crystal, symmetry, theory, predicted Eg [eV]
Y8Mo3SeO24, P21/m, ML-r2SCAN, 2.61
Sc2SbAsO8, P2, ML-r2SCAN+rVV10, 3.19